According to ML-DFT-r2SCAN, the (001) surface plane of Zr14InCo2Ir [P4/mmm] has a work function of 3.80 eV.